1. NpCa2Na3S6 (space group P2/m), tin substituting for calcium: ML-r2SCAN with HSE06 band edges (remark: further charges may be stable) E(+/0) - E_VBM 0.98 eV
2. AlSmSrO4 (space group I4mm), zirconium substituting for samarium: ML-r2SCAN with HSE06 band edges (remark: further charges may be stable; 4f levels left out) E(+/0) - E_VBM 4.48 eV
3. MnCuO2 (space group R-3m), manganese vacancy defect: ML-r2SCAN with HSE06 band edges (remark: further charges may be stable) E(+/0) - E_VBM 0.37 eV
4. Li3BS3 (space group Pnma), molybdenum substituting for sulfur: ML-r2SCAN with HSE06 band edges (remark: further charges may be stable) E(+/0) - E_VBM 2.04 eV
5. HgCuAgGeS4 (space group I-4), praseodymium substituting for silver: ML-HSE06 hybrid DFT (remark: further charges may be stable; 4f levels left out) E(+/0) - E_VBM 1.01 eV
6. CdSiN2 (space group I-42d), silicon-on-cadmium antisite: ML-DD-RSH-CAM (remark: further charges may be stable) E(+/0) - E_VBM 3.20 eV
7. FeAs4 (space group C222_1), tellurium substituting for arsenic: ML-HSE06 hybrid DFT (remark: further charges may be stable) E(+/0) - E_VBM 1.38 eV
8. YCuTe2 (space group P21/c), Zr on Y's site: ML-DD-RSH-CAM (remark: further charges may be stable) E(+/0) - E_VBM 0.70 eV
9. GaCdON (space group Pca2_1), silicon substituting for gallium: ML-HSE06 hybrid DFT (remark: further charges may be stable) E(+/0) - E_VBM 1.64 eV
10. ZnMgSe4 (space group P2_1/c), selenium vacancy defect: ML-r2SCAN with HSE06 band edges (remark: further charges may be stable) E(+/0) - E_VBM 0.10 eV
11. BeHfN2 (space group P3m1), Cu on Hf's site: ML-HSE06 hybrid DFT (remark: further charges may be stable) E(+/0) - E_VBM 0.22 eV
12. AgTe2AlS4 (space group I-42m), aluminum-on-tellurium antisite: ML-HSE06 hybrid DFT (remark: further charges may be stable) E(+/0) - E_VBM 0.58 eV
13. PaK3F8 (space group I4/mmm), fluorine vacancy defect: ML-DD-RSH-CAM (remark: further charges may be stable) E(+/0) - E_VBM 7.75 eV
14. Ba2BeGa4Bi6P2O23 (space group C2), N on O's site: ML-r2SCAN with HSE06 band edges (remark: further charges may be stable) E(+/0) - E_VBM 0.50 eV
15. Al4Y2Sr6O15 (space group C2), manganese substituting for yttrium: ML-DD-RSH-CAM (remark: further charges may be stable) E(+/0) - E_VBM 1.74 eV
16. C8H8Cu2N8 (space group P21/c), Ge on N's site: ML-r2SCAN+rVV10 with HSE06 band edges (remark: further charges may be stable) E(+/0) - E_VBM 0.89 eV
17. C11H12NO5P (space group P3), oxygen vacancy defect: ML-DD-RSH-CAM (remark: further charges may be stable) E(+/0) - E_VBM 1.88 eV
18. AlInCu2Te4 (space group I-42m), magnesium substituting for copper: ML-DD-RSH-CAM (remark: further charges may be stable) E(+/0) - E_VBM 1.40 eV
19. MgHg2CdTe4 (space group I-42m), Ti on Cd's site: ML-DD-RSH-CAM (remark: further charges may be stable) E(+/0) - E_VBM 1.00 eV
20. AlGeP (space group P3m1), selenium substituting for phosphorus: ML-DD-RSH-CAM (remark: further charges may be stable) E(+/0) - E_VBM 1.29 eV
21. CdMgSi2P4 (space group I-4), indium substituting for cadmium: ML-DD-RSH-CAM (remark: further charges may be stable) E(+/0) - E_VBM 2.23 eV
22. In2TiRb6Te10 (space group P2_1), lanthanum substituting for tellurium: ML-HSE06 hybrid DFT (remark: further charges may be stable) E(+/0) - E_VBM 1.02 eV
23. Ba2VN3 (space group Cmce), Mo on V's site: ML-r2SCAN with HSE06 band edges (remark: further charges may be stable) E(+/0) - E_VBM 2.29 eV
24. Sn7SiO16 (space group Immm), chlorine substituting for oxygen: ML-r2SCAN with HSE06 band edges (remark: further charges may be stable) E(+/0) - E_VBM 2.96 eV